# Surrogate-model predictions for materials that may not exist (not simulated directly)

According to ML-r2SCAN, Cd/Zn site exchange in CdZnMnF6 (P-31c) (charge: 0) has a site-exchange energy for two neighboring atoms of 0.06 eV.
At the ML-r2SCAN level, Rh and Zn on each other's sites in Rh5Zn4Ga (P4/mmm) (charge: 0) shows a site-exchange energy for two neighboring atoms of 1.09 eV.
According to ML-r2SCAN, N/Ba site exchange in Ba3Ge6O9N4 (P1) (charge: 0) has a site-exchange energy for two neighboring atoms of 6.78 eV.
At the ML-r²SCAN+rVV10 level, Zn/Sn site exchange in Zn2SnTe3 (Imm2) (charge: 0) shows a site-exchange energy for two neighboring atoms of 0.29 eV.
According to ML-r²SCAN+rVV10, As/S site exchange in arsenic monosulfide (Fm-3m) (charge: 0) has a site-exchange energy for two neighboring atoms of 0.40 eV.
According to ML-r2SCAN, Zn/Ga site exchange in Zn5Ga (Cmmm) (charge: 0) has a site-exchange energy for two neighboring atoms of 0.03 eV.
At the ML-r2SCAN level, La/Si site exchange in La3Si (Pnma) (charge: 0) shows a site-exchange energy for two neighboring atoms of 2.36 eV.
According to ML-r2SCAN, Mg/In site exchange in MgInIrO6 (P-31c) (charge: 0) has a site-exchange energy for two neighboring atoms of 0.14 eV.
According to ML-r²SCAN+rVV10, Mo and W on each other's sites in WMo3Se8 (P-6m2) (charge: 0) has a site-exchange energy for two neighboring atoms of -0.04 eV.
According to ML-r2SCAN, Cu/Ir site exchange in CuIr2O4 (Fd-3m) (charge: 0) has a site-exchange energy for two neighboring atoms of 0.99 eV.
According to ML-r2SCAN, N and Sb on each other's sites in Ca2SbN3 (Cmc21) (charge: 0) has a site-exchange energy for two neighboring atoms of 4.48 eV.
At the ML-r2SCAN level, Cl/O site exchange in Y(SeO3)Cl (I212121) (charge: 0) shows a site-exchange energy for two neighboring atoms of 2.78 eV.